{"compound": "ZnNa2SiO4", "space_group": "Pnnm", "system": "(110) surface", "method": "ML-RPBE", "H adsorption energy (RPBE) [eV]": 0.90}